Machine-learning estimates, not calculations

cubic ZnGa2O4 (100) on top of tetragonal AlInAs2 (001) [zincblende (100)] was studied in ML-r2SCAN+rVV10, where its W_sep equals 1.54 J/m².